Estimated by a model fitted to DFT

Si3N4 [P63/m], C migration by the vacancy mechanism, β-phase, on N's site, paired with a vacancy of N, charge +2 by ML-r2SCAN => migration barrier 4.02 eV
β-Ga2O3, Ca substituting for Ga paired with an extra, interstitial F atom by ML-HSE06 (remark: shallow levels aren't counted) => -1/-2 ionization level above the VBM 1.79 eV
α-quartz SiO2, Be in place of one Si atom paired with substitutional Zr on the Si sublattice by surrogate HSE06 => binding energy (positive if they attract) (between neutral defects) 1.2 eV
hexagonal GaN, Nb_Ga-Si_N pair by ML-estimated HSE06 (remark: shallow levels aren't counted) => transition level above valence band (+2/+1) 0.41 eV
Si2N2O [Cmc21], Sn on the Si sublattice and one Ga atom in place of a host Si atom side by side by ML-HSE06 => binding energy of the -3 complex -1.08 eV
BN [P63/mmc], Ru in interstitial configuration in the +2 charge state, hexagonal by ML-estimated HSE06 => energy barrier for diffusion (excluding formation) 0.88 eV
monoclinic ZrO2, In_Zr-W_Zr complex by ML-predicted HSE06 (remark: shallow levels aren't counted) => 0/-1 level relative to the VBM 3.74 eV
zinc-blende ZnSe [F-43m], Ga_Zn-Ge_Zn complex by ML-HSE06 (remark: shallow levels aren't counted) => transition level below conduction band (+3/+1) 1.37 eV